Q: What does ML-DFT-r2SCAN give for SrBa2Ge2O7 in Pmmn?
A: The G-modulus is 35.2 GPa.

Q: What does ML-DFT-r2SCAN give for CoFe3Hf3As2 in P-3m1?
A: The G-modulus is 85 GPa.